As₃Li₃O₁₂SnSr (No. 8) was studied in ML-r²SCAN, where its reflectance below the gap equals 0.070.
Ba₂CoInSe₅ (No. 36) was studied in ML-r²SCAN and r²SCAN+rVV10, where its reflectance below the gap equals 0.238.
Within ML-r²SCAN+U and HSE06, Ba₂FeO₇Pt₂ (No. 113) is found to have a reflectance below the gap of 0.145.
Within ML-r²SCAN and r²SCAN+rVV10, Sn7F16 (Cc) is found to have a reflectance below the gap of 0.078.
nickel(II) metavanadate (No. 2) was studied in ML-HSE, where its reflectance below the gap equals 0.149.
Within ML-HSE, Ba3Ni7Ge7Bi2Se6O21 (P-1) is found to have a reflectance below the gap of 0.126.
LaFe(AsO4)2 (I-4m2) was studied in ML-r²SCAN+U and HSE06, where its reflectance below the gap equals 0.110.
LiNbOI4 (C2) was studied in ML-r²SCAN and r²SCAN+rVV10, where its reflectance below the gap equals 0.193.
GeSiP2 (R3m) was studied in ML-r²SCAN and r²SCAN+rVV10, where its reflectance below the gap equals 0.247.
Ba₂OP₂Sr₂ (No. 139) was studied in ML-HSE, where its reflectance below the gap equals 0.191.
F₇MoSrZn (No. 8) was studied in ML-HSE, where its reflectance below the gap equals 0.0393.
Within ML-HSE, BiCa₂NaS₄ (No. 14) is found to have a reflectance below the gap of 0.176.
MnAsF4 (I41/amd) was studied in ML-r²SCAN+U and HSE06, where its reflectance below the gap equals 0.071.
Within ML-HSE, RbSnSbO5 (P-1) is found to have a reflectance below the gap of 0.080.
Within ML-HSE, Ca₄Ga₂O₉ (No. 165) is found to have a reflectance below the gap of 0.087.
Within ML-HSE, nitrate of soda (No. 51) is found to have a reflectance below the gap of 0.0369.
Within ML-r²SCAN, AcC₂KN₄ (No. 97) is found to have a reflectance below the gap of 0.092.
Rb2LiSc3S6 (P-3m1) was studied in ML-HSE, where its reflectance below the gap equals 0.148.
Fe₂KTe₃ (No. 63) was studied in ML-HSE, where its reflectance below the gap equals 0.234.
strontium selenate (No. 15) was studied in ML-HSE, where its reflectance below the gap equals 0.0608.
GaMg₃NdO₆ (No. 160) was studied in ML-HSE, where its reflectance below the gap equals 0.084.
CuS₂SeSrY (No. 14) was studied in ML-r²SCAN, where its reflectance below the gap equals 0.182.
Within ML-HSE, cesium palladium(IV) bromide (No. 225) is found to have a reflectance below the gap of 0.120.
Within ML-r²SCAN+U and HSE06, BeBi₂MnO₆ (No. 146) is found to have a reflectance below the gap of 0.190.
Within ML-r²SCAN+U and HSE06, CoO₁₂Re₂Sr₄ (No. 166) is found to have a reflectance below the gap of 0.137.
Within ML-HSE, BaMnO₆W (No. 149) is found to have a reflectance below the gap of 0.123.
Within ML-r²SCAN, K3ScGe2O7 (P63/mmc) is found to have a reflectance below the gap of 0.069.
Within ML-HSE, CdCrF₅S (No. 1) is found to have a reflectance below the gap of 0.0568.
BaCu₄LaS₄ (No. 2) was studied in ML-HSE, where its reflectance below the gap equals 0.205.
Ca₃LaN₃ (No. 29) was studied in ML-HSE, where its reflectance below the gap equals 0.174.
Ag₂HgS₂SiTe₂ (No. 5) was studied in ML-HSE, where its reflectance below the gap equals 0.226.
Within ML-HSE, NiP2O6 (C2/m) is found to have a reflectance below the gap of 0.0639.